La3Zn2Ga (Cmmm) was studied in ML-r2SCAN, where its root mean square (RMS) electron velocity on the Fermi surface equals 3.2 ×10⁵ m/s.

Within ML-r2SCAN, Ca2Al10CoPd2 (P-3c1) is found to have an imaginary part of the interband dielectric function at 1.5 eV of 23.

Within ML-r2SCAN, MgH4C4O4 (C2/c) is found to have an estimated slope of the minimum direct gap vs. ln(V/V0) of 1.4 eV.

Pd3GaSn (C2/m) was studied in ML-r2SCAN, where its L* (CIELAB colour) equals 80.